{"formula": "PrInO3", "sg": "Pnma", "case": "Ga on O's site, in the growth that favours it most", "xc": "ML-r2SCAN with HSE06 band edges", "remark": "further charges may be stable", "formation energy with the Fermi level at midgap [eV]": 3.57}
{"formula": "ordered Hg₀.₅Zn₀.₅S", "sg": "P-4m2", "case": "N-on-S substitution, growth conditions most conducive to defect formation", "xc": "ML-r2SCAN with HSE06 band edges", "remark": "further charges may be stable", "formation energy with the Fermi level at midgap [eV]": 3.74}